formula, space group, functional, elastic constant (C11) [GPa]
monoclinic GeCdS3, "Cm, no. 8", ML-r2SCAN+rVV10, 61
hexagonal AlSi2, "P6_422, no. 181", ML-DFT (r2SCAN), 159
trigonal Al6Sr5Si6C6, "P-31m, no. 162", ML-DFT (r2SCAN), 198
tetragonal Zn5MgCaP2, "P4/mmm, no. 123", ML-DFT (r2SCAN), 139
rhombohedral GaTi2C, "R3m, no. 160", ML-DFT (r2SCAN), 327
monoclinic Al2Cu3Ca2, "C2/m, no. 12", ML-DFT (r2SCAN), 88
orthorhombic Ga3La, "Cmcm, no. 63", ML-DFT (r2SCAN), 122
trigonal SrBaCs2B6O12, "P321, no. 150", ML-DFT (r2SCAN), 88
monoclinic Rh4SiSb3, "Pm, no. 6", ML-DFT (r2SCAN), 244
monoclinic Be4SrO5, "P2_1/c, no. 14", ML-DFT (r2SCAN), 271
rhombohedral Rh2Cu5Co2Zn4Ti2, "R3m, no. 160", ML-DFT (r2SCAN), 268
monoclinic HfCrSe4, "P2/m, no. 10", ML-r2SCAN+rVV10, 82
hexagonal In3AuSr3Ge2, "P-62m, no. 189", ML-DFT (r2SCAN), 87
rhombohedral Ga6In6Mg3La2P, "R-3m, no. 166", ML-DFT (r2SCAN), 85
hexagonal AlNiTi4O2, "P-6m2, no. 187", ML-DFT (r2SCAN), 300
Ta6CuRu, Pm-3, ML-DFT (r2SCAN), 426
rhombohedral Ni8YSr3, "R3m, no. 160", ML-DFT (r2SCAN), 136
monoclinic PbTl2Cl8, "C2/m, no. 12", ML-r2SCAN+rVV10, 27
hexagonal NiCaO3, "P6_3mc, no. 186", ML-r2SCAN+U, 165
monoclinic MoSn2Sc2MgO11, "P2_1/c, no. 14", ML-DFT (r2SCAN), 273
orthorhombic SnYAuS3, "Cmcm, no. 63", ML-DFT (r2SCAN), 95
tetragonal Ce3Si2Ni2Sn2, "P4/m, no. 83", ML-DFT (r2SCAN), 122
monoclinic FeRb4O4, "P2_1/c, no. 14", ML-r2SCAN+U, 52
tetragonal Pt3AgLa2Si4, "P-4m2, no. 115", ML-DFT (r2SCAN), 233